Surrogate-model predictions

{"compound": "Ag (111)/Nb₃Sn (111) interface", "method": "ML-r2SCAN+rVV10", "work of separation [J/m²]": 2.42}
{"compound": "W₅Si₃ (100)/BaTe (100) interface", "method": "ML-r2SCAN+rVV10", "remark": "this method failed a lab check: work of separation", "work of separation [J/m²]": 1.14}
{"compound": "monoclinic BiVO₄ (010)/Cs₂SnCl₆ (111) interface", "method": "ML-r2SCAN+rVV10", "work of separation [J/m²]": 0.26}
{"compound": "P3121 IrGe4(10-10) on P63/mmc Nb2AlC(0001)", "method": "ML-r2SCAN+rVV10", "work of separation [J/m²]": 4}
{"compound": "TaB (001)/cubic CdS (110) interface", "method": "ML-r2SCAN+rVV10", "remark": "this method failed a lab check: work of separation", "work of separation [J/m²]": 1.86}
{"compound": "I-42d CdGeAs2(100) on I41/amd Mg2NF(001)", "method": "ML-r2SCAN+rVV10", "work of separation [J/m²]": 0.9}
{"compound": "ScAl₃C₃ (0001)/Ba₅Nb₄O₁₅ (0001) interface", "method": "ML-r2SCAN+rVV10", "work of separation [J/m²]": 1.82}
{"compound": "Ta₂C (0001)/TbMg (111) interface", "method": "ML-r2SCAN+rVV10", "work of separation [J/m²]": 2.86}